# Predictions of a model fitted to DFT for real and hypothetical materials

RhLa3O6 (R-3) | ML-DFT (PBEsol) | energy of formation -2.76 eV per atom
GaMnCoO4 (Fdd2) | ML-r2SCAN+U | energy of formation -1.85 eV per atom